Within ML-r2SCAN meta-GGA, tetragonal BaAg2F8 [I422] is found to have a hole mass of 5.7 m_e. Within ML-r2SCAN+U, tetragonal CaYCuCoO5 [P4/nmm] is found to have a hole mass of 0.53 m_e. Within ML-r2SCAN+rVV10, rhombohedral Mg3Co2Sn10Te15 [R-3c] is found to have a hole mass of 0.34 m_e. Within ML-r2SCAN+rVV10, trigonal Rb2PrSb3S7 [P-3] is found to have a hole mass of 1.78 m_e.